| Crystal | Space group | Functional | ρλ [×10⁻¹⁶ Ω m²] |
|---|---|---|---|
| Sr₂LaCaTi₄ | P2/m, no. 10 | ML-r2SCAN+rVV10 | 42.1 |
| Nb₂VW₈ | C2/m, no. 12 | ML-r²SCAN | 10.6 |
| Sr₂CoGe₃ | Pmm2, no. 25 | ML-r²SCAN | 33.9 |
| DyAlB4 | P6/mmm | ML-r²SCAN | 13.8 |
| La₂YZn₃Sn₂Pd₈ | P-43m, no. 215 | ML-r²SCAN | 15.0 |
| Rh₂MgPt₄In | P4/mmm, no. 123 | ML-r²SCAN | 9.7 |
| ScZn₄ | I4/m, no. 87 | ML-r²SCAN | 12.6 |
| Pb₂Ni₉Zn | P4/mmm, no. 123 | ML-r²SCAN | 21.0 |
| LaAu3Al | I4mm | ML-r²SCAN | 13.2 |
| SrCa2SnN | P4/mmm | ML-r²SCAN | 23.0 |
| SrAu₆As₂ | P4/mmm, no. 123 | ML-r²SCAN | 18.6 |
| Zr₂Zn₃ | Cmcm, no. 63 | ML-r²SCAN | 15.9 |